## non-crystalline 51.4TiO2-36.9HfO2-11.7Al2O3 (mol%)
ML-r²SCAN+rVV10 results
remark: a learned potential made the glass
mass per unit volume: 5.85 g/cc

## non-crystalline 67.5HfO2-19.9Y2O3-12.6Al2O3 (mol%)
ML-r²SCAN+rVV10 results
remark: a learned potential made the glass
mass per unit volume: 7.26 g/cc

## amorphous Mg45La43Co12 oxide
ML-r²SCAN+rVV10 results
remark: a learned potential made the glass
mass per unit volume: 5.16 g/cc

## amorphous Hf26Fe68Bi6
ML-r²SCAN+rVV10 results
remark: a learned potential made the glass
mass per unit volume: 10.43 g/cc

## amorphous B24Se55Te21
ML-r²SCAN+rVV10 results
remark: a learned potential made the glass
mass per unit volume: 4.19 g/cc

## non-crystalline 93Ta2O5-7Y2O3 (mol%)
ML-r²SCAN+rVV10 results
remark: a learned potential made the glass
mass per unit volume: 7.42 g/cc

## amorphous Zr45La29Al15Si11 oxide
ML-r²SCAN+rVV10 results
remark: a learned potential made the glass
mass per unit volume: 5.16 g/cc

## non-crystalline 59.2HfO2-16.9Al2O3-14.8Sc2O3-9.2Ta2O5 (mol%)
ML-r²SCAN+rVV10 results
remark: a learned potential made the glass
mass per unit volume: 7.04 g/cc

## non-crystalline 52.9ZrO2-20.6Y2O3-18.1SiO2-8.4B2O3 (mol%)
ML-r²SCAN+rVV10 results
remark: a learned potential made the glass
mass per unit volume: 4.68 g/cc

## non-crystalline In40Si7Se53
ML-r²SCAN+rVV10 results
remark: a learned potential made the glass
mass per unit volume: 5.36 g/cc

## a-Mo84B13Ta3
ML-r2SCAN results
remark: a learned potential made the glass
mass per unit volume: 9.76 g/cc

## non-crystalline As24Sb57Te19
ML-r²SCAN+rVV10 results
remark: a learned potential made the glass
mass per unit volume: 5.93 g/cc

## non-crystalline 66.3HfO2-19.3SiO2-7Al2O3-7.5SnO2 (mol%)
ML-r²SCAN+rVV10 results
remark: a learned potential made the glass
mass per unit volume: 7.27 g/cc

## non-crystalline As52Ga12Se36
ML-r²SCAN+rVV10 results
remark: a learned potential made the glass
mass per unit volume: 4.68 g/cc

## a-Cu71W20Ni4Sr5
ML-r2SCAN results
remark: a learned potential made the glass
mass per unit volume: 10.52 g/cc

## non-crystalline 65.8SiO2-29.5Al2O3-4.7P2O5 (mol%)
ML-r²SCAN+rVV10 results
remark: a learned potential made the glass
mass per unit volume: 2.49 g/cc